ML-r2SCAN+rVV10 predicts that amorphous gallium tin indium oxide (Sn/(Ga+Sn+In) = 0.24, In/(Ga+Sn+In) = 0.15) (remark: a learned potential made the glass) has an elastic modulus of 123 GPa.
ML-r2SCAN+rVV10 predicts that a chromium(110) contact to gallium telluride monolayer has a Wad (unrelaxed) of 1.34 J/m2.
ML-r2SCAN+rVV10 predicts that bismuth(0001)/SiC₂N₄(110) (remark: this method failed a lab check) has a separation work of 0.21 J/m2.
ML-r2SCAN predicts that the Co₇Ni₅ (202̄1) surface in P6̄, No. 174 has a work function of 4.85 eV.
ML-r2SCAN gives amorphous Al₀.₅₇Mg₀.₂₅Si₀.₁₈Ox (remark: a learned potential made the glass) a static dielectric constant of 7.9.
ML-HSE06 predicts that interstitial H in BaW2TeO9 in P21 (remark: further charges may be stable) has a trap level Et − Ev (0/-) of 4.07 eV.
ML-HSE06 predicts that Ge₄TeWO₁₂ in P3̄1m, No. 162 has an ε∞ of 4.68.
ML-r2SCAN gives OsAsTe in P2₁/c, No. 14 an electron effective mass of 1.06 mₑ.
ML-r2SCAN predicts that amorphous Ta₀.₉Mg₀.₁Ox (remark: a learned potential made the glass) has a static dielectric constant of 18.5.
ML-r2SCAN predicts that the Hf₇SiO₁₆ (1 0 0) surface in F4̄3m, No. 216 has a γ_surf of 1.57 J/m2.
ML-r2SCAN gives ScTi3N2 in P63/mmc an estimated VBM–CBM gap of 0.00 eV.
ML-r2SCAN+rVV10 gives the Ge₃₁MoAsTe₇Se₂₄ (0 1 0) surface in Cm, No. 8 a γ_surf of 0.42 J/m2.
ML-HSE06 with spin–orbit coupling gives In0.1875Ga0.8125N/In0.125Al0.875N on GaN(0001) (remark: this method failed a lab check) a band offset CBM(second layer) − CBM(first layer) of 1.18 eV.
ML-r2SCAN+rVV10 predicts that the (11-26) surface of PtIn2Te5 in R-3m has a work function of 4.95 eV.
ML-r2SCAN+rVV10 on a learned potential's paths predicts that O diffusion via vacancies in Ir₃O₄ in R3̄m, No. 166 (path: the easiest) has an activation energy for migration of 2.55 eV.
ML-r2SCAN gives KZrFeIr₆N₆ in P3̄1c, No. 163 (remark: without LO-TO splitting) an ω_max(Γ) of 785 1/cm.
ML-r2SCAN predicts that Au₂Sn₅Pr₃Ba₂ in P4/nmm, No. 129 has a modulus of elasticity in shear of 25.5 GPa.
ML-r2SCAN gives the (0001) surface of HgAlO2 in R-3m a γ_surf of 0.92 J/m2.
ML-r2SCAN+rVV10 gives amorphous B₀.₅₆Hf₀.₁₉Mg₀.₁₉Ti₀.₀₆Ox (remark: a learned potential made the glass) a density of 4.11 g/cm^3.
ML-r2SCAN+U predicts that RaNi(PO4)2 in C2/m has a modulus of elasticity in shear of 48.2 GPa.
ML-r2SCAN predicts that Al₃Hf₉NdSi₄Ge₂ in P4/nmm, No. 129 (remark: 4f levels left out) has an estimated VBM–CBM gap of 0.00 eV.
ML-HSE06 predicts that a Pd atom occupying a Cl lattice site (Pd(Cl)) in BeCl₂ in Ibam, No. 72 (remark: further charges may be stable) has a trap level Et − Ev (+/0) of 2.04 eV.
ML-r2SCAN gives PbTlLaC₄O₁₂ in P2₁/c, No. 14 an estimated VBM–CBM gap of 3.01 eV.
ML-r2SCAN+rVV10 gives SnCuBr₃ in C2/m, No. 12 a mh* of 3.8 mₑ.